Te₃H₅I₁₃O₂ (C2/c) by ML-r2SCAN+rVV10 -> hole mass 1.6 m₀
amorphous Sb8Se77Te15 by ML-r2SCAN+D3 (remark: a learned potential made the glass) -> E_form 0.1 eV atom⁻¹
SnSiAs2 (I-42d) by ML-r2SCANh -> static dielectric constant κ 15
CuGa6 (P63/mmc) by ML-r²SCAN -> electron-phonon resistivity at 300 K 14 μΩ·cm
Sn₃Ta/a-Al₂O₃ interface, with 2 O/nm² at the interface by ML-r²SCAN (remark: a learned potential made the glass; this method failed a lab check) -> metal gate effective work function 4.5 eV
Na₃FeSe₃(101) (P2₁/c) by ML-r²SCAN -> γ_surf 0.3 J/m2
Al0.125Ga0.875As0.375Sb0.625/In0.5625Ga0.4375As0.3125P0.6875 on GaAs(110) by ML-HSE06 + SOC (remark: this method failed a lab check) -> VBO (first layer relative to the second layer) 0.9 eV
Sr₂Pt₄Ga₃Ge (P4̄m2) by ML-r²SCAN -> shear elastic modulus 24 GPa
TaPdAs (Pnma) by ML-r²SCAN -> bulk modulus B 190 GPa
MgNbCa₃(110) (Pm3̄m) by ML-r2SCAN+rVV10 -> vacuum work function 2.9 eV
PbMgI₄ (I4₁/a) by ML-r2SCAN+rVV10 -> estimated band gap 3.1 eV
Ca₂AuZn (Amm2) by ML-r²SCAN -> ω_p 4.7 eV
LiZrPt₃Be₁₃ (P3m1) by ML-HSE06 -> estimated band gap 0.0 eV
CoTiO3 (R-3) by ML-r2SCAN+U -> estimated band gap 2.7 eV
Cu₃Au(111)/NaTaO₃(001) by ML-r2SCAN+rVV10 (remark: this method failed a lab check) -> work of separation (WoS) 0.8 J/m2
Cs₈GePb₃Br₁₂F₄ (P2₁/c) by ML-HSE06 -> estimated band gap 3.5 eV